A fitted model's guesses for real and hypothetical materials (not simulated directly).

When the (110) surface of Ag2CrTi2S6 in C2/m is calculated with ML-DFT (r2SCAN), the ionization energy is 5.6 eV.
We ran ML-DFT (r2SCAN) on a (131)-oriented surface of Br4MgNa2 in Cmmm and found that its ionization energy is 6.9 eV.
We ran ML-r2SCAN+rVV10 on the (110) surface of (SF3)(AgF4) in I23 and found that its ionization energy is 8.1 eV.
We ran ML-DFT (r2SCAN) on a (001)-oriented surface of Er2O7Ti2 in P4_32_12 (remark: 4f levels left out) and found that its ionization energy is 6.2 eV.